# Surrogate-model predictions (not calculations)

With ML-r2SCAN+rVV10, we obtain for monolayer MoTe2 on AuAl2(111) a rigid work of separation of 0.63 J m-2. With ML-r2SCAN+rVV10, we obtain for single-layer GaSe in contact with ZrN(100) a rigid work of separation of 1.21 J m-2. With ML-r2SCAN+rVV10, we obtain for single-layer SnSe2 in contact with Td-WTe2 a rigid work of separation of 0.25 J m-2. Calculations on single-layer MoTe2 in contact with TiS2 with ML-r2SCAN+rVV10 yield a rigid work of separation of 0.32 J m-2. With ML-r2SCAN+rVV10, we obtain for single-layer h-BN in contact with ZrN(100) a rigid work of separation of 0.47 J m-2. With ML-r2SCAN+rVV10, we obtain for monolayer α-In2Se3 (tetrahedral In down) on Os(10-10) a rigid work of separation of 4.05 J m-2. With ML-r2SCAN+rVV10, we obtain for single-layer InSe in contact with NiSi2(110) a rigid work of separation of 0.33 J m-2. Calculations on monolayer MoSSe (S side down) on Al(100) with ML-r2SCAN+rVV10 yield a rigid work of separation of 0.49 J m-2.